| compound | symmetry | functional | remark | highest zone-center phonon [cm⁻¹] |
|---|---|---|---|---|
| tetragonal Bi2 I1 O4 Y1 | P4/mmm, No. 123 | ML-r²SCAN | without LO-TO splitting | 532 |